Estimated by a model fitted to DFT

ML-hybrid DFT (HSE06) predicts that V(C)–Se(C) in 3C-SiC (remark: shallow levels aren't counted) has a trap level E_t − E_v (1+/0) of 2.21 eV.
ML-hybrid DFT (HSE06) gives Sn(Hf)–P(O) in m-HfO₂ (remark: shallow levels aren't counted) a trap level E_t − E_v (1-/3-) of 4.94 eV.
ML-hybrid DFT (HSE06) gives Cuᵢ–Sb(Si) in diamond cubic Si [Fd-3m, no. 227] (remark: shallow levels aren't counted) a trap level E_t − E_v (2+/1+) of 0.63 eV.
ML-hybrid DFT (HSE06) gives N(O)–As(O) in bixbyite In₂O₃ (remark: shallow levels aren't counted) a trap level E_t − E_v (5+/4+) of 0.18 eV.